# ML estimates for materials that may not exist (not calculations)

At the ML-DFT-r2SCAN level, a (213̄1)-oriented surface of GaIrNb (No. 189) shows an E_surf of 2.15 J m-2.
At the ML-DFT-r2SCAN level, Ag₅Ga₂CaBa₃ (No. 166) shows a Drude plasma energy ħΩ_p of 2.89 eV.
According to ML-r²SCAN+rVV10, melt-quenched amorphous Sn₀.₆₈Al₀.₃₂O₁.₈₄ (remark: a learned potential made the glass) has a modulus of elasticity of 143 GPa.
At the ML-DFT-HSE06 level, a germanium dopant on an arsenic site (GeAs) in tetragonal arsenic pentoxide (remark: further charges may be stable) shows an acceptor level (0/−1) above E_v of 0.99 eV.
According to ML-DFT-r2SCAN, Ti₁₂Ba₅N₁₈ (No. 162) has an estimated band gap of 0.00 eV.
According to ML-DFT-r2SCAN, W with I in solid solution (550 K) has a Gibbs free energy of grain boundary segregation of -2.37 eV.
At the ML-DFT-r2SCAN level, a (101)-oriented surface of Au₂Sr (No. 141) shows an E_vac − E_F of 3.19 eV.
At the ML-r²SCAN+rVV10 level, Al3C (R-3m) shows an incompressibility of 119 GPa.
According to ML-DFT-HSE06, NpCu₂Tl₂Se₄ (No. 12) has an estimated band gap of 1.14 eV.
According to ML-r²SCAN+U, a neutral V vacancy in BaV13O18 (P1) (V-rich) has a formation enthalpy of 1.23 eV.
According to ML-r²SCAN+rVV10, a film of orthorhombic Ni₂Si (001) on tetragonal AlInP₂ (100) [zincblende (110)] (remark: this method failed a lab check) has a work of separation of 2.16 J m-2.
At the ML-DFT-HSE06 level, a (101̄4)-oriented surface of potassium ferrite (KFeO₂) (No. 166) (from the bulk band edges) shows an ionization energy of 4.46 eV.